Formula, Symmetry, Method, Plasma frequency [eV]
Al3 Cu2 Pt4, C2/c, ML-r2SCAN, 4.87